About these data: all values are estimated by a machine-learned model of the named method and are neither calculated nor measured. Some random noise has been added.

This section concerns the Ru interstitial sitting between the TaAl3 film and the Si(001) surface (remark: an idealized interface), whose best-site segregation energy in surrogate r2SCAN is about -2.36 eV.
For the 1NN complex of Sc at a site normally held by Ge with an extra Zn atom between lattice sites in SiGe, surrogate HSE06 gives the defect binding energy (pair and separate parts all uncharged, positive means bound) as 3.5 eV.
Q: What is the surrogate HSE06 binding energy (neutral pair relative to its separate neutral parts, positive if bound) for interstitial C and Sb substituting for O on neighbouring sites in θ-Al2O3? A: 1.6 eV.
Turning to an interstitial Nb atom at the plane of contact between amorphous HfO2 and Si3Ge(001) (remark: an idealized interface; a learned potential made the glass), the surrogate r2SCAN best-site segregation energy (interface minus semiconductor interior) amounts to -1.1 eV.
The surrogate HSE06 number for the neutral-pair binding energy (positive when the pair is more stable than its separate neutral parts) of one Cr atom in an interstitial position paired with one F atom in an interstitial position at nearest-neighbour distance in SiGe, ordered as zinc blende (the real alloy is random) is about 0.9 eV.
Turning to an overlayer of Au(001) on TiSi(110) (FeB structure) with H at 1/3 monolayer coverage at the buried interface (remark: this method has passed no lab check, and failed one on pairs that react), the surrogate r2SCAN+rVV10 relaxed work of separation (cost per unit area of detaching the film, with the impurity on the more favourable face) amounts to 2.3 J/m2.
Applied to In at a site normally held by Be in the first coordination shell of a vacant O site in wurtzite BeO, surrogate HSE06 gives the pair binding energy (neutral charge states, negative if unbound) as 1.8 eV.
For the interfacial work of separation (both surfaces relaxed, impurity retained by the one that binds it more strongly) for Au(001) on NaCl(110) (rock salt structure) with O at 0.31 monolayer coverage trapped beneath the film (remark: this method failed a lab check: a work of adhesion's change between two substrates), the surrogate r2SCAN+rVV10 value is about 0.6 J/m².
Here the binding energy for the nearest-neighbour pair of a single Ru interstitial and an interstitial S atom in Al2O3 (R-3c) (remark: all defects neutral) is given by surrogate HSE06 as 3.9 eV.
System: Be at a site normally held by Sn in the first coordination shell of the Au_Sn substitutional defect in SnO (P4/nmm) (remark: all defects neutral); functional: surrogate HSE06; binding energy: 0.6 eV.
Within surrogate HSE06, the neutral complex binding energy for substitutional Sb on the N site adjacent to the Fe-on-B substitution in BN (P63/mmc) comes to 3.4 eV.
Based on surrogate HSE06, the complex binding energy (sum of the two neutral formation energies minus that of the neutral pair) for Br occupying one Te site with the C_Te substitutional defect as its nearest neighbour in CdTe (F-43m) is estimated at about 1.60 eV.
In surrogate r2SCAN, the relaxed separation energy per unit area associated with the Au(111)/Ta-ended Ta2N(0001) (ε-Fe2N structure) stack with a sheet density of 5.2e14 Al atoms per cm² between the layers (remark: not checked against measurements) is 3.1 J/m².
Surrogate HSE06 predicts the neutral complex binding energy for InP (F-43m) with an extra Ni atom between lattice sites sitting right next to the W interstitial to be 1.4 eV.
